# Machine-learning estimates

| compound | theory | valence band lineup (CaF₂ measured from Ag₂SiS₃) [eV] |
|---|---|---|
| CaF₂ (111) (Fm-3m) on Ag₂SiS₃ (001) (P2₁/c) | ML-r2SCAN+rVV10 with HSE06 band edges | -3.89 |